Ca8Ba2Ga [C2/m]
functional: ML-r²SCAN
interband part of Im ε(ω) at a photon energy of 3 eV: 3.35

SiGe2Mo6N12 [Pmmn]
functional: ML-r²SCAN
interband part of Im ε(ω) at a photon energy of 3 eV: 12.3

Pt3Ga12Zn6Ca2Sr4 [Cmmm]
functional: ML-r²SCAN
interband part of Im ε(ω) at a photon energy of 3 eV: 12.7

Al4CrSnPtRh3 [Pbcm]
functional: ML-r²SCAN
interband part of Im ε(ω) at a photon energy of 3 eV: 11.7

RuPdZnP2 [I-4m2]
functional: ML-r²SCAN
interband part of Im ε(ω) at a photon energy of 3 eV: 12.2

IrRh4 [I4/m]
functional: ML-r²SCAN
interband part of Im ε(ω) at a photon energy of 3 eV: 15.1

Pd2Ga3Al [Cmmm]
functional: ML-r²SCAN
interband part of Im ε(ω) at a photon energy of 3 eV: 13.9

Zr3NiIrYAl3 [P-6]
functional: ML-r²SCAN
interband part of Im ε(ω) at a photon energy of 3 eV: 14.2

Ga2Rh2Mg3 [R-3m]
functional: ML-r²SCAN
interband part of Im ε(ω) at a photon energy of 3 eV: 9.9

Mn3Hf2Sm3Sb10 [Pmm2]
functional: ML-r²SCAN+rVV10
interband part of Im ε(ω) at a photon energy of 3 eV: 15.6

MgRh5Ta4 [Pmmm]
functional: ML-r²SCAN
interband part of Im ε(ω) at a photon energy of 3 eV: 17.7

Hf8LaSr3 [R3m]
functional: ML-r²SCAN
interband part of Im ε(ω) at a photon energy of 3 eV: 11.1

GaCuPd3Au3 [Cm]
functional: ML-r²SCAN
interband part of Im ε(ω) at a photon energy of 3 eV: 9.8

NiSrSb [P6_3/mmc]
functional: ML-r²SCAN
interband part of Im ε(ω) at a photon energy of 3 eV: 4.20

Mg6AgIn [P-6m2]
functional: ML-r²SCAN
interband part of Im ε(ω) at a photon energy of 3 eV: 5.19

Ag10Ni15Cu6Ta5 [C2/m]
functional: ML-r²SCAN
interband part of Im ε(ω) at a photon energy of 3 eV: 15.7

Cr2Zr [I4_1/amd]
functional: ML-r²SCAN
interband part of Im ε(ω) at a photon energy of 3 eV: 18.2

Sn2IrSrGe [I4mm]
functional: ML-r²SCAN
interband part of Im ε(ω) at a photon energy of 3 eV: 13.4

CrMo [Pm-3m]
functional: ML-r²SCAN
interband part of Im ε(ω) at a photon energy of 3 eV: 27.7

Cu3PtRh2Hf3 [P-62m]
functional: ML-r²SCAN
interband part of Im ε(ω) at a photon energy of 3 eV: 16.5

Sn6Ru6Sc [P6/mmm]
functional: ML-r²SCAN
interband part of Im ε(ω) at a photon energy of 3 eV: 14.2

GaPt4La2Si3 [P-4m2]
functional: ML-r²SCAN
interband part of Im ε(ω) at a photon energy of 3 eV: 8.9

Y3PtPd2 [Cmmm]
functional: ML-r²SCAN
interband part of Im ε(ω) at a photon energy of 3 eV: 5.18

Re2Hf [P6_3/mmc]
functional: ML-r²SCAN
interband part of Im ε(ω) at a photon energy of 3 eV: 19.6